Estimated by a model fitted to DFT

3C-silicon carbide, V_{Si}-mediated Zr_{Si} diffusion, neutral
functional: ML-estimated DFT-HSE06
migration barrier: 5.72 eV